Estimates, from a fitted model

# ML-estimated static dielectric constant; ML-estimated bulk modulus K [GPa]
Pr$_{2}$MnCoO$_{6}$: 18.1, 161
SrCu3Sn4O12: 15.9, 196
Sr$_{9}$La$_{2}$Nb$_{6}$Sn$_{2}$O$_{31}$: 29.9, 129
PrCoSe$_{2}$: 21.2, 66
Ca$_{5}$Nb$_{3}$TaO$_{15}$: 35.9, 135
AlBSe$_{3}$: 8.4, 33.9
BiIn3O6: 21.9, 148
FeMnO$_{3}$: 18.9, 176
Ti$_{0.14}$Fe$_{1.86}$O$_{3}$: 23.3, 200
ordered CsI$_{1.5}$Cl$_{0.5}$: 6.3, 9.6
Sr$_{2}$LaO$_{3}$Cl: 17.1, 72
BaNiP$_{2}$O$_{7}$ (barium nickel pyrophosphate): 8.6, 61
CaFe$_{7}$O$_{10}$: 22.2, 172
RbBeSbO$_{4}$: 7.1, 65
GaAgSnS$_{3}$: 15.0, 38.1
MnFeSbO$_{6}$: 18.6, 208
CeTiO4: 28.2, 190
SrSnSi$_{3}$O$_{9}$: 7.3, 121
BaSn0.04Se0.96O3: 9.9, 45.8
SrZr(SiO$_{3}$)$_{3}$: 8.0, 117
B$_{0.9}$C$_{0.1}$N: 6.4, 137
Sr$_{5}$Ta$_{1.15}$Nb$_{2.85}$O$_{15}$: 38.6, 127
DyYO3: 16.8, 153
Zn$_{4}$P$_{6}$ON$_{12}$: 8.7, 163
cubic Ba$_{2}$S$_{6}$SbY (Fm$\bar{3}$m): 25.5, 54
La5K3H2O10: 18.2, 67
LuMoBrO4: 9.7, 62
Mn$_{0.34}$Sn$_{0.66}$S$_{2}$: 14.3, 37.5
H$_{2}$CrSeO$_{6}$: 6.7, 36.3
EuSbS$_{4}$: 14.8, 38.9
Nd$_{2}$MnCoO$_{6}$: 17.8, 166
PbTi0.72Sn0.28O3: 348, 86